A fitted model's guesses for known or invented materials:

## FeSr<sub>2</sub>SbSe<sub>6</sub> in No. 14
ML-r²SCAN+U results
maximum integrated spin magnetization within an atomic sphere: 3.8 μB

## strontium nickel zinc oxide Sr<sub>9</sub>Ni<sub>2</sub>Zn<sub>4</sub>O<sub>14</sub> in No. 12
ML-r²SCAN+SOC results
valence-band spin-splitting coefficient α: 0.000 eV Å

## hafnium tungsten nitride HfW<sub>2</sub>N<sub>4</sub> in No. 26
ML-r²SCAN results
electronic DOS g(E<sub>F</sub>): 0.033 per eV per atom

## yttrium tantalum aluminum germanide Y<sub>2</sub>Ta<sub>5</sub>AlGe<sub>2</sub> in No. 127
ML-r²SCAN results
volume: 19 Å3/atom

## magnesium nickel manganese oxide MgNiMnO<sub>4</sub> in No. 74
ML-r²SCAN+U shifted to the HSE06 gap results
RI at 589 nm (along c): 2.3

## VAl2Ir in Amm2
ML-r²SCAN results
electron spin polarisation at ε<sub>F</sub>: 6 %

## silver mercury vanadium iodide Ag<sub>2</sub>Hg<sub>7</sub>V<sub>8</sub>I<sub>6</sub> in No. 157
ML-r²SCAN+SOC results
energy separation of the spin-split conduction bands: 0 meV

## Mo6ZnC in P4mm
ML-r²SCAN results
total magnetic moment per atom: 0.00 μ_B/atom

## C12H16Br2Se2 in P63mc
ML-r²SCAN+rVV10 results
cohesive energy (E<sub>coh</sub>): 4.4 eV atom⁻¹

## ordered LiAlSe₁.₅Te₀.₅ in C2/c
ML-HSE06 results
estimated energy gap including spin-orbit interaction: 3.2 eV

## nickel titanium oxide Ni<sub>3</sub>Ti<sub>2</sub>O<sub>7</sub> in No. 139
ML-DD-r²SCANH with spin-orbit coupling results
lowest direct band-to-band transition energy minus band gap in DD-r2SCANH: 0.09 eV

## V3W3Cr4 in Amm2
ML-r²SCAN results
lowest free-carrier plasma energy: 4.8 eV

## intermetallic Mg<sub>2</sub>HfRh<sub>3</sub> in No. 164
ML-r²SCAN results
cohesive energy (E<sub>coh</sub>): 5.2 eV atom⁻¹

## Bi<sub>6</sub>Mn<sub>16</sub>GdTbO<sub>40</sub> in No. 7
ML-r²SCAN+U results
remark: 4f levels left out
estimated energy gap including spin-orbit interaction: 0.8 eV

## FeAl<sub>2</sub>Na<sub>3</sub>B<sub>8</sub>H<sub>35</sub> in No. 70
ML-r²SCAN results
refractive index: 1.58

## Zr<sub>2</sub>Co<sub>6</sub>Ni<sub>15</sub>Ge<sub>2</sub>Pt in No. 12
ML-r²SCAN results
rms Fermi velocity ⟨v_F²⟩^(1/2): 2.1 ×10⁵ m/s